crystal  space group  system  functional  remark  result
Ag29Al2Au5Cu3Ga6  No. 46  -  ML-r2SCAN  -  formation energy 0.0 eV atom⁻¹
a-ZrO2–crystalline HfNb interface, interfacial oxygen 2 nm⁻²  -  -  ML-r2SCAN  a learned potential made the glass; this method failed a lab check  effective work function 3.6 eV
B2CaO6Sc  No. 148  -  ML-HSE06  -  estimated band gap 0.0 eV
non-crystalline (SiO2)0.62(MgO)0.33(TiO2)0.05  -  -  ML-HSE06  a learned potential made the glass  estimated band gap (tail states included) 4.7 eV
non-crystalline (Y2O3)0.536(Sc2O3)0.282(SiO2)0.127(TiO2)0.055  -  -  ML-r2SCAN  a learned potential made the glass  E_form -3.5 eV atom⁻¹
a-ZrO2–Ru3Al interface, interfacial oxygen 7 nm⁻²  -  -  ML-r2SCAN  a learned potential made the glass  unrelaxed W_sep 2.9 J/m²
barium niobium oxide BaNb2O4  No. 19  H_i  an ML model of the study of a defect (r2SCAN, against HSE06's band edges)  further charges may be stable  defect formation energy at mid-gap under the most favorable growth conditions 1.4 eV
FeO6Sb2  No. 136  (101) slab  ML-r2SCAN  -  E_surf 1.0 J/m²
Al4LaPr4SnZn34  No. 156  -  ML-r2SCAN  -  room-temperature resistivity 37 μΩ-cm
B14Ba4O31Pb2Zn4  No. 1  -  ML-r2SCAN  without LO-TO splitting  ω_max(Γ) 1497 1/cm
nickel titanium sulfide NiTi3S6  No. 148  -  ML-r2SCAN  -  formation energy -1.4 eV atom⁻¹
silver lithium sulfide AgLiS  No. 129  (001) slab  ML-r2SCAN+rVV10  -  ionization potential 4.9 eV
I-42m NiSi3P4(102) on Pca21 ZrO2(100)  -  -  ML-r2SCAN+rVV10 with HSE06 band edges  -  VBO (film relative to the substrate) 4.1 eV
lanthanum gallium oxide LaGaO3  No. 62  -  ML-r2SCANh  -  low-frequency dielectric constant 26
AgGeN2  No. 122  -  ML-r2SCAN  -  formation energy 0.3 eV atom⁻¹
TiSi2/β-Ga2O3 (-201) Schottky contact  -  -  ML-r2SCAN  -  specific interfacial energy -1.6 J/m²
chromium nickel carbide Cr3Ni3C  No. 227  Ni–Cr antisite pair, charge: 0  ML-r2SCAN  -  formation energy of a pair of neighbouring anti-site defects 0.8 eV
tin silicide SnSi5  No. 156  -  ML-r2SCAN  -  estimated band gap 0.2 eV
Fe5AsP4  Cmc21  (010) surface  ML-r2SCAN  -  E_surf 1.4 J/m²
calcium aluminum fluoride CaAlF5  No. 15  S_F  ML-HSE06  further charges may be stable  donor level (1+/0) above Ev 3.6 eV
As2Hf2O9  No. 62  -  ML-r2SCAN+U  -  formation energy -2.6 eV atom⁻¹
PbSnO3–PbTiO3 heterointerface, strained to BaSnO3 (001)  -  -  an ML model of a dielectric-dependent hybrid with spin–orbit coupling  this method failed a lab check  CBO (second layer relative to the first layer) -0.1 eV
CaOSb2SrZn2  No. 71  -  ML-HSE06  -  estimated band gap 0.5 eV
a-Fe67Y17W4B12  -  -  ML-r2SCAN  a learned potential made the glass  volumetric mass density 7.0 g/cm3